Machine-learning estimates, not calculations

strontium oxide (100) with a Cu$_2$ZnGeTe$_4$(001) overlayer by ML-predicted r2SCAN+rVV10 => work of separation 0.9 J m-2
P-4m2 AlInAs2(112) [zincblende (110)] on Fm-3m ThO2(110) by ML-predicted r2SCAN+rVV10 => work of separation 1.4 J m-2
Hf$_2$Ge(211) with a Ti$_2$GaN(0001) overlayer by ML-predicted r2SCAN+rVV10 => work of separation 4.1 J m-2
cubic copper(I) iodide (110) with a xenon(111) overlayer by ML-predicted r2SCAN+rVV10 => work of separation 0.1 J m-2
titanium(III) oxide (0001) with a ditantalum nitride (0001) overlayer by ML-predicted r2SCAN+rVV10 => work of separation 3.4 J m-2
Ag$_2$BaSnS$_4$(001) with a red lead (100) overlayer by ML-predicted r2SCAN+rVV10 => work of separation 0.4 J m-2
rubidium hexachloroplatinate (110) with a HoRh(110) overlayer by ML-predicted r2SCAN+rVV10 (remark: this method failed a lab check: work of separation) => work of separation 1.8 J m-2
Fm-3m Ag(100) on Fm-3m PbS(100) by ML-predicted r2SCAN+rVV10 (remark: this method failed a lab check: work of separation) => work of separation 1 J m-2
Fm-3m LaMg3(110) on P21/c Pd7Se2(10-1) by ML-predicted r2SCAN+rVV10 => work of separation 3.3 J m-2
P4/mmm CoPt(001) on P63/mmc Ru2B3(10-11) by ML-predicted r2SCAN+rVV10 => work of separation 4.8 J m-2
KSnAs(10-10) with a silver(111) overlayer by ML-predicted r2SCAN+rVV10 (remark: this method failed a lab check: work of separation) => work of separation 0.8 J m-2
discandium carbide (0001) with a zirconium(10-11) overlayer by ML-predicted r2SCAN+rVV10 => work of separation 2.7 J m-2
film of osmium(0001) on gallium nitride (11−20) (wurtzite structure) by ML-predicted r2SCAN+rVV10 (remark: this method failed its lab check) => work of separation 2.6 J m-2
cubic germanium telluride (100) with a manganese dioxide (110) overlayer by ML-predicted r2SCAN+rVV10 => work of separation 1.1 J m-2
V$_3$Sb(110) with an YNi$_2$(100) overlayer by ML-predicted r2SCAN+rVV10 => work of separation 4.3 J m-2
P42/mnm IrO2(110) on Pm-3m ZrRh3(100) by ML-predicted r2SCAN+rVV10 => work of separation 3.9 J m-2
film of beryllium(0001) on ruthenium dioxide (101) (rutile structure) by ML-predicted r2SCAN+rVV10 (remark: this method has passed no lab check, and failed one on pairs that react) => work of separation 4.1 J m-2
Pm-3m YMg(100) on Im-3m Na(100) by ML-predicted r2SCAN+rVV10 => work of separation 0.8 J m-2
zinc metastannate (11-20) with a lanthanum antimonide (100) overlayer by ML-predicted r2SCAN+rVV10 (remark: this method failed a lab check: work of separation) => work of separation 1.7 J m-2
boron arsenide (111)B with a Mo$_3$Ga(111) overlayer by ML-predicted r2SCAN+rVV10 (remark: this method failed a lab check: work of separation) => work of separation 3.7 J m-2
W(110) on TiB(210) (FeB structure) by ML-predicted r2SCAN+rVV10 (remark: this method has passed no lab check, and failed one on pairs that react) => work of separation 5 J m-2
ScPt$_3$(100) with a zirconium diboride (11-20) overlayer by ML-predicted r2SCAN+rVV10 => work of separation 4.3 J m-2
Ni(001) on Ca-ended CaZrO3(010) (orthorhombic perovskite structure) by ML-predicted r2SCAN+rVV10 (remark: this method failed a lab check: a work of adhesion's change between two substrates) => work of separation 1.5 J m-2
ditantalum nitride (10-10) with an A15 tungsten(100) overlayer by ML-predicted r2SCAN+rVV10 => work of separation 5.8 J m-2
YGe$_3$(001) with a terbium arsenide (100) overlayer by ML-predicted r2SCAN+rVV10 => work of separation 1.1 J m-2
film of cadmium(0001) on zirconium silicate (100) (zircon structure) by ML-predicted r2SCAN+rVV10 (remark: this method failed a lab check: a work of adhesion's change between two substrates) => work of separation 0.5 J m-2
RuGa$_2$(010) with a magnesium fluoride (100) overlayer by ML-predicted r2SCAN+rVV10 => work of separation 0.4 J m-2
Cu$_2$SiSe$_3$(010) with a TaNi$_3$(001) overlayer by ML-predicted r2SCAN+rVV10 (remark: this method failed a lab check: work of separation) => work of separation 2.4 J m-2
zinc silicon arsenide (110) with a calcium monophosphide (10-10) overlayer by ML-predicted r2SCAN+rVV10 => work of separation 1.2 J m-2
C2/m NbSb2(20-1) on Fm-3m NaCl(100) by ML-predicted r2SCAN+rVV10 (remark: this method failed a lab check: work of separation) => work of separation 0.2 J m-2
indium phosphide (111)A with a silver(100) overlayer by ML-predicted r2SCAN+rVV10 (remark: this method failed a lab check: work of separation) => work of separation 1.5 J m-2
tricalcium tungstate (001) with a copper gallium sulfide (101) overlayer by ML-predicted r2SCAN+rVV10 => work of separation 1.2 J m-2